Approximate values: calculated results with some random noise added.

If approximate HSE06 is used for Zr on Y's site next to Zr on Y's site in cubic Y2O3 (Ia-3), the resulting transition level (2+/0) below Ec is about 0.69 eV.
In the case of a Zn dopant on a Ga site (Zn_{Ga}) in beta-Ga₂O₃, the acceptor level (0/-) below Ec from approximate HSE06 is about 2.86 eV.
Question: For interstitial C next to O in an interstitial position (Cᵢ–Oᵢ) in 4H-SiC, what is the donor level (+/0) below Ec in approximate HSE06? Answer: 0.70 eV.
The approximate HSE06 functional places the donor level (+/0) below Ec for interstitial F in monoclinic HfO2 (P21/c) (remark: F_i(+1) can rearrange into a lower defect; the host may rearrange around F_i(0); F_i can rearrange into a lower defect) at 5.45 eV.
Going by approximate HSE06, the transition level (+/-) below Ec for a F dopant on an O site (F_{O}) in tetragonal ZrSiO₄ (I4₁/amd) (remark: the host may rearrange around F_O(-1)) should be about 0.72 eV.
The approximate HSE06 data give the double donor level (2+/+) below Ec for an Y dopant on a Ge site (Y_{Ge}) in quartz-type GeO₂ (remark: Y_Ge can rearrange into a lower defect; the host may rearrange around Y_Ge(+1); the host may rearrange around Y_Ge(+2); a lower state of Y_Ge(+2) may be missing) as about 4.95 eV.
For a Zn dopant on an Al site next to a Zn dopant on an Al site (Zn_{Al}–Zn_{Al}) in wurtzite AlN, the approximate HSE06 donor level (+/0) below Ec is about 4.76 eV.
For the acceptor level (0/-) below Ec for substitutional Au next to F in an interstitial position (Au_{Si}–Fᵢ) in Si-I, the approximate HSE06 value is 0.67 eV.
The short answer is that the approximate HSE06 triple acceptor level (2-/3-) below Ec for an Y dopant on an Al site next to a vacant Al site (Y_{Al}–Va_{Al}) in wurtzite AlN (P6₃mc) (remark: Y_Al–v_Al can rearrange into a lower defect) is 2.8 eV.
